crystal & functional & remark & result \\
\hline
1L-PtS$_{2}$ in contact with TiC(100) & ML-r2SCAN+rVV10 & - & unrelaxed work of separation 0.69 J/m² \\
SiCN glass (atomic ratio Si:C:N = 65:24:11, density 2.428 g/cm³) & ML-r2SCAN+rVV10 & a learned potential made the glass & Young's modulus 157 GPa \\